Output of a DFT surrogate for known or invented materials (not calculations)

Compound & Symmetry & Method & Estimated energy band gap [eV] \\
\hline
Ga3Pt4MgSc2 & P-4m2, tetragonal & ML-r2SCAN meta-GGA & 0.0 \\
Hf5O2 & C2/c, monoclinic & ML-r2SCAN meta-GGA & 0.0 \\